## WBeBa2N4 (space group Fddd, #70), diffusion of interstitial beryllium, ion charge: 2, path: the easiest
ML-r²SCAN on a learned potential's paths results
activation energy for migration: 1.0 eV

## Sb2O3 (space group P21/c, #14), oxygen vacancy migration, ion charge: -2, path: the easiest
ML-r²SCAN on a learned potential's paths results
activation energy for migration: 0.7 eV

## TiLaO3 (space group Pnma, #62), oxygen vacancy migration, ion charge: -2, path: the easiest
ML-r²SCAN+U on a learned potential's paths results
activation energy for migration: 1.2 eV

## Zr2TaS6 (space group C2/m), S migration by the interstitial mechanism, path: the easiest
ML-r²SCAN+rVV10 on a learned potential's paths results
activation energy for migration: 0.6 eV

## CoCrNb8Sr3Se13 (space group C2, #5), selenium vacancy migration, path: the easiest
ML-r²SCAN on a learned potential's paths results
activation energy for migration: 1.6 eV

## ScMn10AlGe2B4 (space group R3m), B migration by the interstitial mechanism, path: the easiest
ML-r²SCAN on a learned potential's paths results
activation energy for migration: 1.2 eV

## Ca2Ni3Zn (space group R-3m), Ni migration by the vacancy mechanism, path: the easiest
ML-r²SCAN on a learned potential's paths results
activation energy for migration: 1.1 eV

## GaAcO3 (space group Pm-3m, #221), oxygen vacancy migration, ion charge: -2, path: the easiest
ML-HSE06 on a learned potential's paths results
activation energy for migration: 0.4 eV

## Ni2P2O7 (space group P-31m, #162), nickel vacancy migration, ion charge: 2, path: the easiest
ML-r²SCAN+U on a learned potential's paths results
activation energy for migration: 1.7 eV

## HfSrO3 (space group Amm2, #38), oxygen vacancy migration, ion charge: -2, path: the easiest
ML-r²SCAN on a learned potential's paths results
activation energy for migration: 0.6 eV

## In8As7P (space group F-43m, #216), indium vacancy migration, ion charge: 3, path: the easiest
ML-HSE06 on a learned potential's paths results
activation energy for migration: 1.7 eV

## CdSb2 (space group P43212, #96), cadmium vacancy migration, ion charge: 2, path: the easiest
ML-r²SCAN on a learned potential's paths results
activation energy for migration: 0.8 eV

## Ta2BaO6 (space group Pbam, #55), diffusion of interstitial barium, ion charge: 2, path: the easiest
ML-HSE06 on a learned potential's paths results
activation energy for migration: 3.3 eV

## TaAs (space group P-62m), As migration by the vacancy mechanism, path: the easiest
ML-r²SCAN on a learned potential's paths results
activation energy for migration: 2.3 eV

## VSc7N8 (space group Fm-3m, #225), nitrogen vacancy migration, path: the easiest
ML-r²SCAN on a learned potential's paths results
activation energy for migration: 3.5 eV

## C7H7Ag2BrO8S (space group P-1), O migration by the vacancy mechanism, charge: -2, path: the easiest
ML-r²SCAN on a learned potential's paths results
activation energy for migration: 0.7 eV

## ZnPd7As2 (space group I4/mmm, #139), diffusion of interstitial palladium, path: the easiest
ML-r²SCAN on a learned potential's paths results
activation energy for migration: 0.5 eV

## IrBaO3 (space group Pnma, #62), oxygen vacancy migration, ion charge: -2, path: the easiest
ML-HSE06 on a learned potential's paths results
activation energy for migration: 1.6 eV

## Cu2Ag2TeO6 (space group C2/m, #12), copper vacancy migration, ion charge: 3, path: the easiest
ML-r²SCAN on a learned potential's paths results
activation energy for migration: 1.1 eV

## Y8Sc5In2Sn2N8 (space group P-6m2), N migration by the vacancy mechanism, path: the easiest
ML-r²SCAN on a learned potential's paths results
activation energy for migration: 2.8 eV

## Ba6Li2NF11 (space group P-3m1, #164), diffusion of interstitial fluorine, ion charge: 2, path: the easiest
ML-r²SCAN on a learned potential's paths results
activation energy for migration: 0.6 eV

## RhMg2B6 (space group Pbam, #55), diffusion of interstitial rhodium, path: the easiest
ML-r²SCAN on a learned potential's paths results
activation energy for migration: 0.8 eV

## CsBCl4 (space group Pnma, #62), cesium vacancy migration, ion charge: 1, path: the easiest
ML-r²SCAN on a learned potential's paths results
activation energy for migration: 0.4 eV

## Li2SiB3 (space group R-3m), Si migration by the vacancy mechanism, path: the easiest
ML-HSE06 on a learned potential's paths results
activation energy for migration: 1.3 eV